Output of a DFT surrogate for possibly hypothetical materials.

ML-DD-RSH-CAM predicts that a vanadium atom occupying an Al lattice site in ZnAlAsSe [#160] (remark: further charges may be stable) has a (0/+) defect level above the top of the valence band of 0.06 eV. ML-r2SCAN with hybrid band edges predicts that amorphous La0.8Sc0.2O1.5 on 4H-SiC (remark: a learned potential made the glass; this method failed a lab check) has an electron barrier height of 0.21 eV. an ML model of the study of adsorption in HSE06 (starting from r2SCAN's structures) predicts that a (001) slab of CoAg [#129] has a H adsorption energy (HSE06) of 0.27 eV. ML-r2SCAN+rVV10 gives Sb₁₂H₈B₂I₂ [#12] a conduction-band effective mass of 0.33 m_e. ML-r2SCAN+rVV10 gives a (102) slab of Sr₁₁Y₂Sc₂BiSb₁₁ [#59] a surface formation energy of 0.76 J m⁻². ML-r2SCAN+rVV10 predicts that amorphous Ge13Hf68S19 (remark: a learned potential made the glass) has a mass density of 12.06 g cm⁻³. ML-r2SCAN gives Ca₂BeHf₂O₇ [#113] (remark: without LO-TO splitting) a maximum zone-center phonon frequency (no LO-TO splitting) of 880 cm^-1. ML-r2SCAN predicts that the (20-1) surface of Cd3Bi2Te6 [C2/m] has a surface formation energy of 0.21 J m⁻².